Estimates, from a fitted model

For each compound: ML-estimated static dielectric constant ε_s; ML-estimated Debye temperature [kelvin]
Ge1 H7 N3 O4 S1: 5.1 342
Li3Ca5V3Pb2O18: 12.0 397
Fe12GeO20: 20.3 569
Sr1.9Pb0.1DyNbCe0.018O6.04: 34.5 433
Gd6Zn2O11: 16.3 370
Ca1 Ge3 O22 Si6 Yb2: 8.4 552
Ba3 Ir1 Mg1 O6: 14.4 316
Pd2NiSi2O7: 6.6 437
BaSn0.6Ti0.4O3: 30.5 516
Al1 Pr1 Se3 (Pnma): 17.5 258
Ti2CdAs2O10: 14.7 442
Cs2 Ni4 O15 P4 (C2/c): 6.5 408
Mg1 Se3 Ti1: 31.8 264
C2 N1 Na1 O2: 5.0 332
Ca1 Ge1 O5 Sn1: 14.6 459
Rb3Nd(TaO4)2: 16.8 295
Mg2 O10 Si3 Sr2: 7.7 545
Mg0.28Mn1.72SiO4: 9.6 558
GeC (germanium carbide) (P63mc): 10.1 738
Cl3 Na1 Zn1: 6.5 205
Li2.9H0.1SbB0.059O4.089: 10.3 529
Ca9 Cl6 H2 O16 Tb6: 12.7 360
Br2 N4 O15: 5.5 230
AgFeP2S7: 9.3 238